Task: estimate the ML-HSE06 result for a (100) slab of tetragonal Ga2TeSe4 (I4/m) (from the bulk band edges).
Answer: valence band maximum below the vacuum level 6.45 eV

Task: estimate the ML-r2SCAN result for a (133) slab of triclinic Ba4ZrN4 (P-1) (from the bulk band edges).
Answer: valence band maximum below the vacuum level 1.72 eV

Q: What does ML-r2SCAN+U give for a (01-14) slab of trigonal Ba3Lu2MoO9 (P-3m1) (from the bulk band edges)?
A: The valence band maximum below the vacuum level is 5.57 eV.

Task: estimate the ML-HSE06 result for a (010) slab of monoclinic Ba2SnOF6 (Cc) (from the bulk band edges).
Answer: valence band maximum below the vacuum level 8.57 eV

Task: estimate the ML-HSE06 result for a (110) slab of orthorhombic Ba2SnGeAs4 (Pmn21) (from the bulk band edges).
Answer: valence band maximum below the vacuum level 3.03 eV

Q: What does ML-HSE06 give for a (031) slab of orthorhombic Ge2Bi4Te5Se5 (Pmc21) (from the bulk band edges)?
A: The valence band maximum below the vacuum level is 5.48 eV.

Q: What does ML-HSE06 give for a (010) slab of triclinic Ca16CoSi7O32 (P1) (from the bulk band edges)?
A: The valence band maximum below the vacuum level is 5.52 eV.

Task: estimate the ML-HSE06 result for a (021) slab of orthorhombic RbHgF3 (Cccm) (from the bulk band edges).
Answer: valence band maximum below the vacuum level 7.01 eV